Surrogate-model predictions

| Crystal | Space group | System | Method | Result |
|---|---|---|---|---|
| monoclinic hafnium dioxide | - | Lu replacing Hf next to interstitial Cr (Lu_Hf–Cr_i) | ML-estimated HSE | binding energy (positive if they attract) (Lu_Hf(-1) + Cr_i(-1) → Lu_Hf–Cr_i(-2)) -0.05 eV |
| boron nitride | F-43m, No. 216 | Be replacing B next to interstitial Ni (Be_B–Ni_i) | surrogate HSE | binding energy (positive if they attract) (Fermi level at the conduction band's bottom) 0.07 eV |